ML estimates (not calculations)

ML-r2SCAN meta-GGA predicts that a (001) slab of Li9Pd3Pt10Ta2 (Pm, monoclinic) has a work function φ of 4.06 eV.

ML-r2SCAN meta-GGA predicts that a (112) slab of BiN2Th2 (I4/mmm, tetragonal) has a work function φ of 3.14 eV.

ML-r2SCAN meta-GGA gives a (103) slab of Co2Si2Y (I4/mmm, tetragonal) a work function φ of 4.12 eV.

ML-r2SCAN+D4 predicts that a (110) slab of P15PdTb16 (Im-3m, cubic) has a work function φ of 3.75 eV.